Machine-learning estimates, not calculations

1. monoclinic HfO2 (P21/c), Al on Hf's site next to a vacancy of Hf: ML-estimated hybrid DFT (HSE06) association energy (Al(Hf)^-1 + V(Hf)^-4 ⇌ (Al(Hf)–V(Hf))^-5, energy cost of separating the pair) -0.01 eV
2. α-SnO (P4/nmm), F on O's site next to Zn on Sn's site: surrogate hybrid DFT (HSE06) association energy (F(O)^+1 + Zn(Sn)^-1 ⇌ (F(O)–Zn(Sn))^0, energy cost of separating the pair) 0.45 eV
3. diamond-cubic Ge (Fd-3m), interstitial Cu next to interstitial Cu: estimated hybrid DFT (HSE06) association energy (Cu(i)^+1 + Cu(i)^+1 + 2 e⁻ ⇌ (Cu(i)–Cu(i))^0, energy cost of separating the pair) 0.05 eV
4. wurtzite ZnO (P6_3mc), pair made of the Fe interstitial and Se at the O position: estimated hybrid DFT (HSE06) association energy (Se(O)^0 + Fe(i)^+2 ⇌ (Se(O)–Fe(i))^+2, energy cost of separating the pair) 0.22 eV
5. 2H-MoS2, pair made of F at the S position and Al at the Mo position: ML-predicted hybrid DFT (HSE06) association energy (neutral defects, energy cost of separating the pair) 1.86 eV
6. diamond cubic Si (Fd-3m), Ag on Si's site next to interstitial Ni: estimated hybrid DFT (HSE06) association energy (neutral defects, energy cost of separating the pair) 0.8 eV
7. beta-Ga2O3 (C2/m), pair made of the C interstitial and In at the Ga position: ML-estimated hybrid DFT (HSE06) association energy (In(Ga)^0 + C(i)^+1 ⇌ (In(Ga)–C(i))^+1, energy cost of separating the pair) -0.07 eV
8. α-quartz SiO2, pair made of a Si self-interstitial and Hf at the Si position: ML-predicted hybrid DFT (HSE06) association energy (Hf(Si)^0 + Si(i)^0 ⇌ (Hf(Si)–Si(i))^0, energy cost of separating the pair) 0.93 eV
9. wurtzite GaN, pair made of As at the Ga position and Al at the Ga position: surrogate hybrid DFT (HSE06) association energy (p-type limit, EF = Ev, energy cost of separating the pair) -0.03 eV
10. h-BN (P63/mmc), Al on B's site next to Cl on N's site: ML-estimated hybrid DFT (HSE06) association energy (Al(B)^0 + Cl(N)^+2 ⇌ (Al(B)–Cl(N))^+2, energy cost of separating the pair) 0.77 eV
11. HfSiO4 (I41/amd), Na on Hf's site next to Sr on Hf's site: surrogate hybrid DFT (HSE06) association energy (Na(Hf)^+1 + Sr(Hf)^0 ⇌ (Na(Hf)–Sr(Hf))^+1, energy cost of separating the pair) 0.93 eV
12. 4H-SiC (P6_3mc), pair made of the Fe interstitial and the Cu interstitial: estimated hybrid DFT (HSE06) association energy (Cu(i)^+1 + Fe(i)^0 ⇌ (Cu(i)–Fe(i))^+1, energy cost of separating the pair) 0.53 eV
13. wurtzite AlN, pair made of P at the N position and B at the Al position: surrogate hybrid DFT (HSE06) association energy (B(Al)^0 + P(N)^0 ⇌ (B(Al)–P(N))^0, energy cost of separating the pair) 1.08 eV
14. bixbyite Sc2O3, pair made of Ta at the Sc position and Mg at the Sc position: ML-predicted hybrid DFT (HSE06) association energy (Mg(Sc)^0 + Ta(Sc)^+2 ⇌ (Mg(Sc)–Ta(Sc))^+2, energy cost of separating the pair) 0.17 eV
15. m-ZrO2, pair made of Ta at the Zr position and Se at the O position: ML-estimated hybrid DFT (HSE06) association energy (Fermi level at the host's own trapped hole's level, energy cost of separating the pair) -0.61 eV
16. anatase TiO2, pair made of the Cr interstitial and Mg at the Ti position: ML-predicted hybrid DFT (HSE06) association energy (Mg(Ti)^-2 + Cr(i)^+2 ⇌ (Mg(Ti)–Cr(i))^0, energy cost of separating the pair) 0.78 eV